Estimated by a model fitted to DFT

formula & symmetry & system & theory & Eb for (Be_i-Be_i)^+ from Be_i^2+ + Be_i^2+ + 3 e⁻ (isolated defects minus complex) [eV] \\
\hline
wurtzite GaN & P63mc & interstitial Be next to interstitial Be & estimated DFT-HSE06 & -0.05 \\